Estimates for ideal, clean interfaces

With ML-predicted r2SCAN+rVV10, we obtain for tetragonal Cr₅B₃(101) deposited on cubic Rb₂Se(110) (remark: this method failed a lab check: work of separation) a work of separation of 1.23 J/m².
Calculations on TiSi₂(001) (Cmcm) deposited on tetragonal MgSiAs₂(110) with ML-predicted r2SCAN+rVV10 (remark: this method failed a lab check: work of separation) yield a work of separation of 1.25 J/m².
With ML-predicted r2SCAN+rVV10, we obtain for layered LiNbO₂(0001) deposited on α-BiNbO₄(100) a work of separation of 1.14 J/m².
Calculations on orthorhombic Nb₂C(201) deposited on tetragonal TaMoN(001) with ML-predicted r2SCAN+rVV10 yield a work of separation of 3.34 J/m².
Calculations on tetragonal Ti₅Se₄(110) deposited on cubic LaSn₃(111) with ML-predicted r2SCAN+rVV10 yield a work of separation of 0.98 J/m².
Calculations on cubic LuPd(111) deposited on cubic Rb₂Se(111) with ML-predicted r2SCAN+rVV10 (remark: this method failed a lab check: work of separation) yield a work of separation of 0.57 J/m².
Calculations on hexagonal Tm(10-11) deposited on hexagonal Re(10-10) with ML-predicted r2SCAN+rVV10 yield a work of separation of 3.93 J/m².
Calculations on Cmce Ba2PdF6(100) on Fm-3m GeTe(100) with ML-predicted r2SCAN+rVV10 yield a work of separation of 0.58 J/m².
With ML-predicted r2SCAN+rVV10, we obtain for rhombohedral B₁₃C₂(01-12) deposited on fcc Al(100) a work of separation of 2.95 J/m².
Calculations on Im-3m Ir3Ge7(110) on R-3m B6P(10-11) with ML-predicted r2SCAN+rVV10 (remark: this method failed a lab check: work of separation) yield a work of separation of 2.45 J/m².
With ML-predicted r2SCAN+rVV10, we obtain for hexagonal MgTe(11-20) deposited on pyrochlore La₂Sn₂O₇(100) a work of separation of 1.11 J/m².
Calculations on I41/amd BaCu2O2(101) on R-3m CuCrO2(1-102) with ML-predicted r2SCAN+rVV10 yield a work of separation of 1.06 J/m².